formula  theory  remark  energy of formation [eV per atom]
a-SiTaON (31.8 at.% Si, 2 at.% Ta, 60.8 at.% O and 5.3 at.% N)  ML-r2SCAN meta-GGA  a learned potential made the glass  -2.73